About these data: all values are estimated by a machine-learned model of the named method and are neither calculated nor measured. Some random noise has been added.

If you need the pair binding energy for neutral pair from neutral constituents (positive = bound) for a complex of a substitutional S atom and a Li interstitial defect in Si, surrogate HSE gives 0.2 eV.
For a layer of Au(111) on a substrate of BaO(001) (rock salt type) with fluorine at 9.4 atoms per nm² sandwiched between them (remark: not checked against measurements), the impurity-modified work of separation at the surrogate r²SCAN level of theory is about 0.8 J m-2.
We report the surrogate HSE interstitial trapping energy (energy before capture minus energy after, neutral charge states throughout) for an interstitial hafnium atom held at a vacancy decorated with four Zn on adjacent substitutional sites in diamond-cubic germanium (#227) as 2.3 eV.
In this work, the interfacial segregation energy (energy at the preferred interface site, taking the semiconductor interior as zero) for an interface between LaH2 (relaxed from COD 1538926) and Si(111) containing germanium at a site normally held by Si (remark: an idealized interface) at the surrogate r²SCAN level is about -0.2 eV.
Density functional theory with surrogate HSE puts the binding energy (positive if they attract) (between neutral defects) for B on La's site next to Ta on La's site in hexagonal La2O3 (P-3m1) at about 1.2 eV.
Checked the surrogate r²SCAN segregation energy for a single aluminum interstitial at the buried interface of a-HfSiO4-covered Si(100) (remark: an idealized interface; a learned potential made the glass) and got about -2.4 eV.
According to surrogate r²SCAN, the interface segregation energy (lowest-energy interface site minus semiconductor bulk site) for an interface between a-Zr0.8Sc0.2O1.9 and Ge(100) containing substitutional phosphorus on the Ge site (remark: an idealized interface; a learned potential made the glass) equals about -0.87 eV.
The table lists the surrogate HSE binding energy of the complex for neutral defects (energy released on pairing) for a nearest-neighbor N_P–Ag_i pair in GaP (gallium(III) phosphide) as 0.4 eV.
Method: surrogate HSE; property: trapping energy (energy released when the neutral cluster binds one more neutral interstitial); structure: interstitial sulfur attached to the vacancy-centred S3V cluster in diamond cubic Si (Fd-3m); value: 2.4 eV.
The surrogate r²SCAN functional places the segregation energy (final minus initial energy as the dopant leaves the semiconductor interior for the best interface site) for a single vanadium interstitial where WGe2 meets Si(110) (remark: an idealized interface) at -1.4 eV.
Result for the Ta(110)/MoSi-terminated Mo3Si(001) (A15 type) junction incorporating carbon at 0.42 monolayer coverage (remark: not checked against measurements), surrogate r²SCAN level, relaxed work of separation (impurity left on the energetically preferred surface): about 3.5 J m-2.
In surrogate HSE, the association energy (> 0 is attractive) for neutral defects associated with the complex formed by Be replacing Si and Zn replacing Si in quartz (silicon dioxide) (P3221, No. 154) is about 2.36 eV.
Here the work of separation (relaxed separated slabs minus the joined interface, per unit area, with the impurity on its preferred side) for the Mg(0001)/TiC(001) (rock salt type) interface after the addition of 2.9 atoms/nm² of aluminum (remark: this method has passed no lab check, and failed one on pairs that react) is given by surrogate r2SCAN+rVV10 as about 1.8 J m-2.
